Predictions of a model fitted to DFT:

1. Ca3Ga2Ge4 [C2/m]: ML-DFT-r2SCAN real permittivity ε′ at 633 nm 13.6
2. YAl8Ga5Ag3 [P3m1]: ML-DFT-r2SCAN highest lattice vibrational frequency 323 cm^-1
3. ZrTa2N2 [R-3m]: ML-DFT-r2SCAN minimum principal-axis bare plasma energy ħω_p,min 4.77 eV
4. GaSnSbO6 [Pnc2]: ML-DFT-r2SCAN electronic polarizability 12.1 Å³ per formula unit
5. RbFeOsO6 [P312]: ML-r²SCAN+U shifted to the HSE06 gap ordinary index no at 589 nm (E ⊥ c) 2.86
6. ScFeGa4 [Cmcm]: ML-DFT-r2SCAN imaginary part of the interband dielectric function at 1.5 eV 32.8
7. K2CdAg4Se4 [Ibam], T/K = 300: ML-DFT-r2SCAN lattice thermal conductivity of a polycrystal with 100 nm grains 0.366 W/m-K
8. Al3YSe6 [P21/m]: ML-r²SCAN+rVV10 E_form (SOC) -1.25 eV atom⁻¹
9. InNi6Sn5Rh3 [P-62m]: ML-DFT-r2SCAN reflectance at a wavelength of 450 nm 44.2 %
10. AlMoO3 [P21/m]: ML-DFT-r2SCAN ν of the strongest IR band 583 cm^-1
11. DyAs3Se6 [P21/m]: ML-r²SCAN+rVV10 and r²SCAN sum of IR intensities 3330 km/mol
12. La2Pd2Ga3 [C2/m]: ML-DFT-r2SCAN reflectance at a wavelength of 650 nm 60.1 %
13. Nb(110)/TiSi(210) (FeB type): ML-r²SCAN+rVV10 (remark: this method failed a lab check) Young–Dupré contact angle 57 deg
14. Sr3Ni4As2 [C2/m]: ML-DFT-r2SCAN modulus of elasticity 82 GPa
15. Tl2CaWO2(PO4)2 [I-4]: ML-DFT-HSE06 estimated lowest direct bandgap 4.58 eV
16. Sn3Bi2O6 [P1]: ML-r²SCAN + SOC spin splitting ΔEVB 6.32 meV
17. CdAg2S2 [P-3m1]: ML-DFT-r2SCAN longitudinal speed of sound 3.84 km s⁻¹
18. Y7Pt2O2 [Imm2]: ML-DFT-r2SCAN lowest plasmon energy 12.0 eV
19. RaSr6Ag5Sb3O17 [P4mm]: ML-r²SCAN shifted to the HSE06 gap maximum theoretical PV efficiency for a 0.5-micrometer-thick absorber (direct absorption only) 5.7 %
20. NiBiTe [P21/c]: ML-DFT-r2SCAN imaginary part of the interband dielectric function at 1.5 eV 29.8
21. LaCe6Lu2 [P4/mmm]: ML-DFT-r2SCAN plasmonic quality factor −ε1/ε2 at 633 nm 0.36
22. Fe6Co3As3SeS2 [Pmc21]: ML-DFT-r2SCAN reflectance at a wavelength of 450 nm 46.5 %
23. CaNbO2N (calcium niobium oxynitride) [Pmc21]: ML-DFT-HSE06 estimated band gap including spin-orbit coupling 2.85 eV
24. Zr7VNi8As8 [Pm]: ML-DFT-r2SCAN imaginary part of the interband dielectric function at 2 eV 20.1
25. LaIrVF [Amm2]: ML-DFT-r2SCAN reflectance at a wavelength of 550 nm 47.6 %
26. GeBPO5 [Pmmn]: ML-r²SCAN+rVV10 shifted to the HSE06 gap index of refraction at 589 nm 1.79
27. AgBiCo2 [Pnma]: ML-r²SCAN+rVV10 Poisson ratio 0.350
28. Hf3Rh [Cmcm]: ML-DFT-r2SCAN total magnetic moment per atom 0.001 μB/atom
29. C13H12BrN3O3 [P21/c]: ML-DFT-r2SCAN band gap Eg neglecting spin-orbit coupling (r2SCAN) 2.34 eV
30. Rb2CeY2S6 [C2/m]: ML-r²SCAN + SOC r²SCAN bandgap including SOC 1.39 eV
31. InCoMo2O5 [C2/c]: ML-r²SCAN+rVV10 crystal binding energy relative to isolated atoms 5.38 eV atom⁻¹
32. Ca3Te4Pd3SeO22 [P312]: ML-DFT-r2SCAN highest longitudinal piezoelectric charge constant d 2.4 pC/N